Machine-learning estimates, not calculations

formula & theory & remark & W$_{sep}$ [J/m²] \\
\hline
rhombohedral CaPdF$_{6}$ (01-12) on a cubic AlAs (110) substrate & surrogate r2SCAN+rVV10 & - & 2.06 \\
cubic TiRu (100) on a cubic LuPd (111) substrate & surrogate r2SCAN+rVV10 & - & 3.62 \\
L12 VIr$_{3}$ (111) on a tetragonal MnIr (101) substrate & surrogate r2SCAN+rVV10 & - & 5.63 \\
hexagonal Zn (10-10) on an orthorhombic PbCl$_{2}$ (100) substrate & surrogate r2SCAN+rVV10 & this method failed a lab check: work of separation & 0.28 \\
Pm-3m PbTiO3(100) on Immm LiC(011) & surrogate r2SCAN+rVV10 & - & 1.36 \\
P63/mmc Mg(0001) on F-43m GaP(100) & surrogate r2SCAN+rVV10 & this method failed a lab check: work of separation & 1.61 \\
cubic ZrRh$_{3}$ (111) on a bcc Nb (111) substrate & surrogate r2SCAN+rVV10 & - & 4.57 \\
β-W (110) on a hexagonal Zr$_{5}$Ge$_{3}$ (10-10) substrate & surrogate r2SCAN+rVV10 & - & 4.24 \\
P4/nmm ZrSiSe(001) on Pm-3m Ni3Ge(111) & surrogate r2SCAN+rVV10 & - & 1.08 \\
P63/mmc Pt2B(0001) on F-43m ZnTe(110) & surrogate r2SCAN+rVV10 & this method failed a lab check: work of separation & 1.51 \\
hexagonal Tm (0001) on a tetragonal HgCdTe$_{2}$ (112) [zincblende (110)] substrate & surrogate r2SCAN+rVV10 & this method failed a lab check: work of separation & 2.17 \\
Cmcm InBr(010) on I41/amd ZrSiO4(110) & surrogate r2SCAN+rVV10 & - & 0.33 \\